C5H11AgO8Se (P21)
functional: ML-r²SCAN+rVV10 shifted to the HSE06 gap
photon energy hν at the 1 per micron onset of direct absorption: 5.18 eV